Formula; Symmetry; Case; Theory; Remark; Result
PdPt7; P1; (011) surface plane; ML-r2SCAN meta-GGA; -; surface energy 1.81 J/m²
Ba2VN3; Cmce; C on N's site; ML-r2SCAN with HSE06 band edges; further charges may be stable; transition level above valence band (0/-1) 1.02 eV
P4/mmm TiAl(110) on P63mc BeO(10-10); -; -; ML-r2SCAN+rVV10 with HSE06 band edges; this method failed a lab check; electron barrier 4.69 eV
amorphous Fe69B13Sr15Cr3; -; -; ML-r2SCAN meta-GGA; a learned potential made the glass; density 5.91 g/cm³
Al0.5625In0.4375As/Al0.9375In0.0625As interface (substrate: InP(001)); -; -; ML-HSE06 with spin–orbit coupling; this method failed a lab check; electron barrier from the first layer into the second 0.06 eV
Sc in contact with Ga2AsP(110); -; -; ML-r2SCAN meta-GGA; -; interface energy -3.15 J/m²
BaPtAu2Ga4; P4/mmm; (001) surface plane; ML-r2SCAN meta-GGA; -; work function 1.77 eV
amorphous Se0.48Sb0.27Te0.2Ge0.05; -; -; ML-r2SCAN+D3; a learned potential made the glass; estimated gap without tail states 1.22 eV
Zn6Cr3P2Rh3O20; C2; -; ML-r2SCAN+U and HSE06; -; static dielectric constant 10.2
Os(10-10)/single-layer phosphorene contact; -; -; ML-r2SCAN+rVV10 with HSE06 band edges; this method failed a lab check; electron barrier 0.59 eV
amorphous Te0.65Se0.3Ge0.05; -; -; ML-r2SCAN+rVV10; a learned potential made the glass; formation energy 0.08 eV/atom
Al0.1875Ga0.8125Sb/In0.9375Al0.0625As0.25P0.75 on GaAs(001); -; -; ML-HSE06 with spin–orbit coupling; this method failed a lab check; electron barrier from the first layer into the second -0.29 eV
Sr3Ta2O8; R-3m; (01-12) surface plane, from the bulk band edges; ML-HSE06 hybrid DFT; -; ionization energy 6.93 eV
BaSrHfFePN2H; Pmmn; (102) surface, from the bulk band edges; ML-r2SCAN meta-GGA; -; ionization energy 3.00 eV
amorphous hafnium barium oxynitride (Hf0.77Ba0.23O1.244N0.351); -; -; ML-r2SCAN+rVV10; a learned potential made the glass; Young's modulus 106 GPa
AuGa in contact with GaN(000-1); -; -; ML-r2SCAN with HSE06 band edges; this method failed a lab check; electron barrier 1.11 eV
cadmium zirconate; Pnma; cadmium–zirconium anti-site defect pair, charge: 0; ML-r2SCAN meta-GGA; -; energy to exchange two nearby atoms 1.45 eV
CuIr6Ga5; Cmmm; Ga and Cu on each other's sites, charge: 0; ML-r2SCAN meta-GGA; -; energy to exchange two nearby atoms 0.18 eV
SrGdLiS3; C2/m; -; ML-HSE06 hybrid DFT; -; estimated band gap 2.59 eV
TeO3(10-11) (R-3c) with a V3Si(100) (Pm-3n) overlayer; -; -; ML-r2SCAN+rVV10 with HSE06 band edges; this method failed a lab check; electron barrier -0.42 eV
CoAl(110) on ThO2(111) (fluorite structure); -; -; ML-r2SCAN+rVV10 with HSE06 band edges; -; electron barrier 2.44 eV
Ge2As2Te5(0001) (P-3m1) with a ThIr5(11-21) (P6/mmm) overlayer; -; -; ML-r2SCAN+rVV10 with HSE06 band edges; this method failed a lab check; electron barrier 0.20 eV
BiIn3S4; Cc; Sn_In; ML-r2SCAN+rVV10 with HSE06 band edges; further charges may be stable; transition level above valence band (+1/0) 1.16 eV
WNi3B4; Pm; -; ML-r2SCAN meta-GGA; -; plasma frequency 3.61 eV